* Ba3As14(001) [P21/c]/SrGeTeO6(11-20) [P312] heterojunction, fit 2: ML-r²SCAN+rVV10 with HSE06 band edges valence band step from SrGeTeO6 to Ba3As14 3.0 eV
* Sr3GeO(100) [Pnma]/InP(100) [F-43m] heterojunction, fit 2: ML-r²SCAN+rVV10 with HSE06 band edges valence band step from InP to Sr3GeO 1.0 eV
* BeS(110) [F-43m]/In2Ge2O7(110) [C2/m] heterojunction: ML-r²SCAN+rVV10 with HSE06 band edges valence band step from In2Ge2O7 to BeS 2.2 eV
* TiS2(0001) [P-3m1]/MnF2(101) [P42/mnm] heterojunction: ML-r²SCAN+rVV10 with HSE06 band edges valence band step from MnF2 to TiS2 1.3 eV
* CaMg2As2(0001) [P-3m1]/MnTiO3(0001) [R-3] heterojunction: ML-r²SCAN+rVV10 with HSE06 band edges valence band step from MnTiO3 to CaMg2As2 2.3 eV
* RbIO3(11-20) [R3m]/Ca2PI(10-14) [R-3m] heterojunction: ML-r²SCAN+rVV10 with HSE06 band edges valence band step from Ca2PI to RbIO3 -2.7 eV
* Y2MoO6(100) [C2/c]/RbCl(100) [Fm-3m] heterojunction: ML-r²SCAN+rVV10 with HSE06 band edges valence band step from RbCl to Y2MoO6 1.5 eV
* HfSiO4(100) [I41/amd]/InGaO3(0001) [P63/mmc] heterojunction: ML-r²SCAN+rVV10 with HSE06 band edges valence band step from InGaO3 to HfSiO4 -0.3 eV
* ThOTe(001) [P4/nmm]/GaAs(100) [F-43m] heterojunction, fit 2: ML-r²SCAN+rVV10 with HSE06 band edges valence band step from GaAs to ThOTe -0.8 eV
* MoO3(100) [Pnma]/AlAsO4(01-12) [P3121] heterojunction, fit 2: ML-r²SCAN+rVV10 with HSE06 band edges valence band step from AlAsO4 to MoO3 -0.3 eV
* MgO(100) [Fm-3m]/PbZrO3(100) [Pbam] heterojunction: ML-r²SCAN+rVV10 with HSE06 band edges valence band step from PbZrO3 to MgO -1.1 eV
* Rb2PbCl6(110) [Fm-3m]/GeS(001) [Pnma] heterojunction: ML-r²SCAN+rVV10 with HSE06 band edges valence band step from GeS to Rb2PbCl6 -2.1 eV
* La2Si2O7(011) [P21/c]/Bi2GeTe4(0001) [R-3m] heterojunction: ML-r²SCAN+rVV10 with HSE06 band edges valence band step from Bi2GeTe4 to La2Si2O7 -1.1 eV
* KNdS2(10-14) [R-3m]/MgS(100) [Fm-3m] heterojunction, fit 2: ML-r²SCAN+rVV10 with HSE06 band edges (remark: 4f levels left out) valence band step from MgS to KNdS2 0.1 eV
* Cu3VSe4(110) [P-43m]/KMgF3(100) [Pm-3m] heterojunction: ML-r²SCAN+rVV10 with HSE06 band edges valence band step from KMgF3 to Cu3VSe4 4.7 eV
* ScBO3(10-14) [R-3c]/GeSbSe(001) [Pnna] heterojunction: ML-r²SCAN+rVV10 with HSE06 band edges valence band step from GeSbSe to ScBO3 -2.2 eV
* I4/mmm Bi2O2Te(103) on P-3m1 La2O3(0001): ML-r²SCAN+rVV10 with HSE06 band edges valence band step from La2O3 to Bi2O2Te 2.1 eV
* ScNiBi(110) [F-43m]/CuGaSe2(110) [I-42d] heterojunction: ML-r²SCAN+rVV10 with HSE06 band edges valence band step from CuGaSe2 to ScNiBi 0.9 eV
* CdSe(110) [F-43m]/Ba3W2O9(01-12) [R-3c] heterojunction: ML-r²SCAN+rVV10 with HSE06 band edges valence band step from Ba3W2O9 to CdSe 1.9 eV
* LiOH(001) [P4/nmm]/Rh2O3(100) [Pbcn] heterojunction: ML-r²SCAN+rVV10 with HSE06 band edges valence band step from Rh2O3 to LiOH -2.9 eV
* CoSb3(110) [Im-3]/AlGaN2(010) [Pmc21] [wurtzite (10-10)] heterojunction, fit 2: ML-r²SCAN+rVV10 with HSE06 band edges valence band step from AlGaN2 to CoSb3 2.3 eV
* V2Se9(110) [C2/c]/Sc2O3(100) [Ia-3] heterojunction: ML-r²SCAN+rVV10 with HSE06 band edges valence band step from Sc2O3 to V2Se9 2.4 eV
* CaMg2As2(10-11) [P-3m1]/MgMoN2(10-12) [P63/mmc] heterojunction: ML-r²SCAN+rVV10 with HSE06 band edges valence band step from MgMoN2 to CaMg2As2 -0.6 eV
* TiS3(001) [P21/m]/SrZnF4(001) [I41/a] heterojunction: ML-r²SCAN+rVV10 with HSE06 band edges valence band step from SrZnF4 to TiS3 4.2 eV